Estimates, from a fitted model

# ML-estimated shear modulus [GPa]; ML-estimated thermal conductivity [W/(m K)]; ML-estimated formation enthalpy [eV/atom]
AlTi$_{3}$N$_{2}$ = 122, 12, -1.4
In$_{3}$LaSr$_{2}$N$_{7}$ = 62, 4.6, -0.57
Ce$_{0.13}$La$_{0.87}$ = 14.0, 9, -0.04
TmSiMn = 63, 3.7, -0.64
Hf$_{2}$Sm$_{2}$O$_{7}$ = 94, 2.0, -3.8
TiZr$_{2}$ = 35.7, 18, -0.04
Ir$_{3}$C = 155, 29, -0.01
Cu$_{2}$MnTe (Fm$\bar{3}$m) = 23.1, 15, -0.17
Zn$_{2}$SiTe$_{4}$ = 19.8, 2.3, -0.41
Ir$_{6}$LiAl$_{6}$ = 117, 77, -0.9
Ba0.42Ge4Sb5.9Sn6.1 (Im-3) = 22.6, 8, -0.10
ordered Zn$_{0.5}$Hg$_{0.5}$P$_{2}$Ge = 44.8, 5.2, -0.18
SiNF = 63, 21, -2.2
Mn$_{2.43}$Fe$_{0.47}$Sr$_{0.096}$Ca$_{0.024}$Al$_{1.98}$Si$_{3}$O$_{12}$ = 97, 4.3, -2.9
TiHfPr = 24.6, 7.7, -0.05
Ni$_{3}$C$_{4}$ = 88, 23, 0.21
Tm$_{2}$Pt$_{0.05}$Ni$_{0.95}$Sn$_{6}$ = 37.9, 16, -0.52
Mg$_{3}$Bi$_{1.98}$Te$_{0.02}$ = 13.5, 1.2, -0.33
In$_{9}$Sb$_{4}$P$_{5}$ = 27.4, 6.7, -0.23
GaCl$_{2.95}$F$_{0.05}$ = 4.79, 1.5, -1.4
Mo$_{3}$Nb$_{2}$N$_{4}$ = 181, 25, -0.80
Er$_{2}$NPd$_{2}$ (Cmmm) = 48.6, 17, -1.2
Zr$_{2.51}$Ni$_{2}$Sn$_{0.49}$ = 51, 12, -0.59
Ga2PrSb2 = 31.5, 14, -0.64
Pr$_{0.3}$Er$_{0.7}$ = 22.0, 8.0, -0.08
Ti$_{2}$CSe = 108, 21, -1.2
Ga$_{3}$ZnSiP$_{5}$ = 55, 18, -0.48
Sr$_{3}$Ge$_{3}$P$_{2}$O$_{14}$ = 49.1, 2.1, -2.7
Cs$_{0.85}$Rb$_{0.15}$Br = 8.1, 0.66, -2.1
Mg$_{6}$SiGe$_{5}$C$_{3}$ = 45.4, 3.6, -0.08
CdHo$_{2}$Si$_{2}$ = 61, 17, -0.71
RuNbZr = 55, 18, -0.39